Crystal & Symmetry & System & Functional & Remark & Result \\
\hline
orthorhombic Cd$_3$Zn$_3$TeSe$_2$S$_3$ & I2$_1$2$_1$2$_1$ & - & ML-r²SCAN and r²SCAN+rVV10 & - & ε(0) 9.7 \\
Zr2Al2Zn25Ga & P4/mmm & - & ML-r²SCAN & - & E$_f$ -0.12 eV per atom \\
Y$_3$Ca–a-HfO$_2$ interface & - & - & ML-r²SCAN & a learned potential made the glass & unrelaxed interfacial separation energy per unit area 3.56 J/m² \\
orthorhombic MnCaOSe & Pnma & - & ML-HSE & - & estimated band gap 3.36 eV \\
orthorhombic ZrMnMgSe$_4$ & Imma & - & ML-r²SCAN & - & E$_f$ -1.31 eV per atom \\
Mn2AlCuPd4 & I4/mmm & (112) surface & ML-r²SCAN+rVV10 & - & surface energy σ 1.91 J/m² \\
largely disordered ZrTl–a-HfSiO$_4$ interface, with 4.5 interfacial O atoms per nm² & - & - & ML-r²SCAN & a learned potential made the glass; this method failed a lab check & gate electrode EWF 4.16 eV \\
monoclinic ZnLi$_2$SiSe$_4$ & Pc & - & ML-r²SCAN & - & mean κ$_{lat}$ at 300 K with no phonon–isotope scattering (r2SCAN phonon BTE) 5.2 W m⁻¹ K⁻¹ \\
hexagonal SrCaSiAsPdAu & P$\bar{6}$m2 & - & ML-r²SCAN, from the Fermi surface & - & mean intraband plasma frequency 4.40 eV \\
C10H8AgClN2 & C2/c & - & ML-r²SCAN+rVV10 & - & G 5.6 GPa \\
rhombohedral V$_5$O$_3$F$_{20}$ & R3 & - & ML-r²SCAN+U & without LO-TO splitting & highest-frequency Γ mode without LO–TO splitting 1100 cm⁻¹ \\
triclinic WSr$_2$P & P1 & - & ML-r²SCAN+rVV10 & - & E$_f$ -0.52 eV per atom \\